ML-r2SCAN+rVV10 gives Co(0001) on Ta2O5(111) (B-type pentoxide structure) (remark: this method failed a lab check) an ideal work of separation (W_sep) of 1.26 J/m^2. ML-r2SCAN+rVV10 predicts that amorphous Ta0.96Y0.04 (2.207 g/cm3) (remark: a learned potential made the glass) has a Young's modulus of 127 GPa. ML-r2SCAN+rVV10 gives the (10-11) V9CON7 surface (space group P-6m2, no. 187) a work function of 4.14 eV. ML-r2SCAN meta-GGA predicts that Ba5Sc4Te4S7 (space group Imm2, no. 44) has a mean κ_lat at 300 K with no phonon–isotope scattering (r2SCAN phonon BTE) of 1.56 W m-1 K-1. ML-r2SCAN with HSE06's shift predicts that amorphous Zr74Y16Al10 oxide (remark: a learned potential made the glass; this method failed a lab check) has an estimated band gap energy by the Tauc method of 5.20 eV. ML-HSE06 on a learned potential's paths predicts that vacancy-mediated O self-diffusion in Ni3Sn2O7 (space group Cmcm, no. 63) (ion charge: -2, path: the easiest) has an E_m of 1.05 eV. ML-r2SCAN+rVV10 predicts that amorphous Ge0.69Ga0.31O1.845 (remark: a learned potential made the glass) has a mass per unit volume of 4.12 g/cm3. ML-r2SCAN with HSE06's shift predicts that amorphous Te0.34Zn0.31Sn0.29Hf0.06O1.69 (remark: a learned potential made the glass; this method failed a lab check) has an estimated band gap energy by the Tauc method of 3.29 eV. an ML model of the study of a defect (r2SCAN+rVV10, against HSE06's band edges) predicts that P on Cr's site in SrCr2O4 (space group C2/m) (remark: further charges may be stable) has a defect formation energy E_f (E_F at midgap, most favorable chemical potentials) of 2.28 eV. ML-r2SCAN meta-GGA gives CsZr11B3Sb2 (space group P4/mmm, no. 123) a bulk modulus B_0 of 70 GPa. ML-r2SCAN with hybrid band edges predicts that SiTe2 on top of Si (remark: a learned potential made the glass; this method failed a lab check) has a ΔE_c (SiTe2 relative to Si) of 1.13 eV. ML-HSE06 hybrid DFT gives amorphous Si0.08Sb0.19Te0.73 (remark: a learned potential made the glass) an estimated bandgap energy with band tails omitted of 1.25 eV. ML-r2SCAN+rVV10 predicts that the (101) GeS2 surface (space group I-42d, no. 122) (from the bulk band edges) has an ionization potential of 6.68 eV. ML-r2SCAN meta-GGA gives ScNiRu2Zn4 (space group P1, no. 1) an E_form of -0.25 eV atom⁻¹. ML-r2SCAN+rVV10 predicts that Im-3m Cs(110) on I4/m Ti5Se4(100) (remark: this method failed a lab check) has a separation work of 0.50 J/m^2. ML-HSE06 hybrid DFT gives Ni2FeNbO6 (space group R3, no. 146) a high-frequency relative permittivity of 5.34. an ML model of a learned potential predicts that amorphous Al0.67Mg0.33O1.335 has a density (d) of 2.87 g/cm3. ML-r2SCAN meta-GGA gives the Ti2Cu3–AlAs(001) interface an interface energy of 0.25 J/m^2. ML-r2SCAN meta-GGA gives NaZn(CO3)F (space group P-1, no. 2) a shear modulus G of 25.9 GPa. ML-r2SCAN with hybrid band edges gives Al0.6Zr0.4O1.7 on top of GaN (remark: a learned potential made the glass; this method failed a lab check) a ΔE_c (Al0.6Zr0.4O1.7 relative to GaN) of 2.08 eV. ML-r2SCAN+rVV10 predicts that amorphous In0.47Ta0.36Ga0.08Al0.09O1.86 (remark: a learned potential made the glass) has a mass per unit volume of 7.05 g/cm3. ML-r2SCAN+rVV10 gives the (010) ZnSiAsP surface (space group Cc, no. 9) a γ_surf of 1.00 J/m^2. ML-r2SCAN meta-GGA gives Ti8Zn3Bi3As6C3 (space group I4/mmm, no. 139) a bulk resistivity at room temperature of 40.1 μΩ·cm. ML-r2SCAN+rVV10 gives ZrTiCd14Se18 (space group P-42m) (temperature: 300) a mean κ_lat at 300 K with no phonon–isotope scattering (r2SCAN phonon BTE) of 2.03 W m-1 K-1.